Neural-network predictions for real and hypothetical materials.

Within ML-r2SCAN, quasi-harmonic to first order, the Ca-Rh-Pt compound Ca6Rh2Pt [P1] is found to have a mean linear thermal expansion at 300 K by r2SCAN of 14.1 10⁻⁶/K. glassy Ta0.71Ba0.16Ge0.13O2.2 was studied in ML-r2SCAN+rVV10 (remark: a learned potential made the glass), where its Young's modulus equals 77 GPa. Within ML-HSE06, a N-on-Se substitution (N_Se) in BiAl2Se4 (bismuth aluminum selenide) [P4/nnc] (remark: further charges may be stable) is found to have a transition level above valence band (+1/0) of 0.48 eV. Within ML-HSE06 + SOC, the junction between Si0.0625Ge0.9375 and In0.25Al0.75As (substrate: Ge(001)) (remark: this method failed a lab check) is found to have an electron barrier from the first layer into the second of 0.15 eV. Within ML-r2SCAN+rVV10, FeVS4 (iron vanadium sulfide) [P2_1/c] (remark: without LO-TO splitting) is found to have a highest zone-center phonon of 471 cm⁻¹. Within ML-r2SCAN+rVV10 with HSE06 band edges, a CoAl(110)/LiNbO3(11−20) stack is found to have an electron barrier of 0.90 eV. Within ML-r2SCAN+rVV10, a (100)-oriented surface of NiSe (nickel selenide) [P4/nmm] is found to have a surface energy of 0.49 J/m². the RuO2(110)/SnO monolayer junction was studied in ML-r2SCAN+rVV10, where its unrelaxed work of separation equals 1.58 J/m². Within ML-r2SCAN+rVV10 with HSE06 band edges, Pb(111) on InTaO4(−111) (wolframite structure) is found to have an electron barrier of 1.91 eV. Within ML-r2SCAN, the (114) surface of TiFe4 [I4/mmm] is found to have a surface energy of 2.47 J/m². Within ML-HSE06, a Mg-on-Ga substitution (Mg_Ga) in Ga2O3 (gallium oxide) [R-3c] (remark: further charges may be stable) is found to have a transition level above valence band (0/-1) of 0.64 eV. Y2GaSe (yttrium gallium selenide) [P6_3/mmc] was studied in ML-r2SCAN+rVV10, where its plasma frequency equals 3.12 eV.